Estimated by a model fitted to DFT

[estimated r2SCAN] GeO2 (space group P3121), N migration by the interstitial mechanism, α-quartz, charge -3: diffusion barrier = 1.62 eV
[ML-estimated HSE06] rutile SnO2, Ca_Sn-Re_Sn pair: binding energy when E_F lies at mid-gap = 2.87 eV
[ML-estimated HSE06] silicon, complex of Pd at a Si site and Pt at a Si site: stabilization energy of the pair in Pd_Si(+1) + Pt_Si(+1) → Pd_Si–Pt_Si(+2) = 0.8 eV
[ML-estimated HSE06] monoclinic ZrO2, first-neighbour pair formed by substitutional Ga on the Zr site and Li occupying one Zr site (remark: shallow levels aren't counted): E(-2/-4) − E_VBM = 2.16 eV
[estimated HSE06] cubic Y2O3 (space group Ia-3), Zn on the Y sublattice in the first coordination shell of the Zr_Y substitutional defect (remark: shallow levels aren't counted): energy of the -2/-3 transition below the conduction band bottom = 0.06 eV
[estimated HSE06] bromellite (BeO), Li on Be's site next to interstitial Na: binding energy for E_F pinned at the valence band's top = 0.26 eV
[ML-predicted HSE06] zinc-blende ZnS, complex of the Li_i defect and Si at a site normally held by Zn at nearest-neighbour separation (remark: shallow levels aren't counted): thermodynamic +3/+1 level above the valence band = 1.74 eV
[surrogate HSE06] MgO (space group Fm-3m), B migration by the interstitial mechanism, rock-salt, charge +1: long-range migration barrier = 1.73 eV
[ML-estimated HSE06] zinc-blende ZnTe, Y on Zn's site next to interstitial H: binding energy for E_F pinned at the conduction band's bottom = 0.53 eV
[ML-estimated HSE06] InGaZnO4 (space group P2/m), 1NN complex of Ca occupying one Ga site with substitutional Sc on the Zn site, an ordered alloy (remark: shallow levels aren't counted): E_C − ε(+1/0) = 2.75 eV
[surrogate HSE06] 4H-SiC, Ag_C substitutional defect with one H atom in an interstitial position as its nearest neighbour: fixed-charge binding energy (q = +2) = 0.88 eV
[ML-predicted HSE06] alpha-aluminum oxide (space group R-3c, rhombohedral), defect pair of the vanadium interstitial and the copper interstitial: binding energy (positive if they attract) (Fermi level at mid-gap) = 0.14 eV
[surrogate HSE06] α-quartz SiO2, Be occupying one Si site with the Ge-on-Si substitution as its nearest neighbour (remark: shallow levels aren't counted): transition level above valence band (-1/-2) = 3.04 eV
[estimated HSE06] C (space group Fd-3m), Co_i defect in the first coordination shell of a single O interstitial (remark: shallow levels aren't counted): energy of the +1/-1 transition above the valence band top = 2.93 eV
[ML-predicted HSE06] 2H-WSe2 (space group P63/mmc), interstitial C next to interstitial Cu: pair binding energy for a Fermi level at the conduction band's bottom = 1.19 eV
[ML-r2SCAN] HfO2 (space group Pca21), C_int, q = 0, polar orthorhombic: hopping barrier for long-range diffusion = 1.43 eV
[surrogate HSE06] hexagonal La2O3 (space group P-3m1), interstitial H atom and substitutional I on the O site side by side: binding energy for all-neutral constituents = 3.62 eV
[surrogate HSE06] zinc-blende GaAs (space group F-43m), Li on the Ga sublattice and the As_Ga substitutional defect side by side: Fermi-level-dependent binding energy at mid-gap = 1.06 eV
[ML-estimated HSE06] rhombohedral LaAlO3, complex of substitutional C on the O sublattice and a Cl_i interstitial: binding energy of the pair in charge state +3 = 2.04 eV
[ML-HSE06] h-BN (space group P63/mmc), complex of an interstitial H atom and In at a site normally held by B at nearest-neighbour separation: complex binding energy for total charge +1 = 1.3 eV
[estimated HSE06] bulk 2H-WS2, C_i-Mn_i pair (remark: shallow levels aren't counted): ε(0/-1) − E_V = 1.42 eV
[ML-estimated HSE06] HfZrO4 (space group Pc), nearest-neighbour pair of the As-on-Hf substitution and substitutional Se on the O site, an ordered alloy: reaction energy gain for As_Hf(-3) + Se_O(0) → As_Hf–Se_O(-3) = 1.09 eV
[ML-HSE06] α-SnO, C substituting for O next to one C atom in place of a host O atom (remark: shallow levels aren't counted): +1/0 level, VBM-referenced = 0.5 eV
[ML-predicted HSE06] 3C-GaP, nearest-neighbour configuration of the V_Ga defect and B on the Ga sublattice: pair binding energy at total charge -2 = 0.17 eV